Surrogate-model predictions

Q: What does surrogate r2SCAN+rVV10 give for Fm-3m Ag(111) on Fm-3m PbS(111) (remark: this method failed a lab check: work of separation)?
A: The work of interfacial separation is 0.58 J/m^2.

Q: What does surrogate r2SCAN+rVV10 give for InN(11-20) deposited on Li₂S(110)?
A: The work of interfacial separation is 0.82 J/m^2.

Q: What does surrogate r2SCAN+rVV10 give for Pm-3m VRh3(111) on Fm-3m DyH2(111)?
A: The work of interfacial separation is 2.9 J/m^2.

Q: What does surrogate r2SCAN+rVV10 give for Fm-3m HfN(100) on Fm-3m LaBi(100)?
A: The work of interfacial separation is 1.29 J/m^2.